Estimates, from a fitted model

Table. ML-estimated Vickers hardness H_V [GPa].
K15MnGa3Se14 (potassium manganese gallium selenide): 0.97
K3SnGeSe7: 1.19
Pd0.96Pt0.02Sc0.0102Bi1.0098Ag0.03Se0.94S0.02: 2.73
ErHg3: 1.48
SnCu5: 4.88
Cu1.1Pt0.83Pd0.14Bi0.9603O0.0097S2.96: 1.51
Ta3Si2 (tantalum silicide): 15.7
intermetallic Tb0.8La0.2RhIn5: 2.16
Nb5S2: 7.1
K2Er4Cu4N9 (potassium erbium copper nitride) (C2/m): 6.9
K2Ba2O3 (potassium barium oxide): 1.98
Cu9Ni34Co19Cr19Br19: 2.64
Ag2GeC: 3.19
HfNbTaFeZrGe5: 7.3
MnFePd: 3.10
intermetallic Zr1.5Pd2Sn1.5: 4.90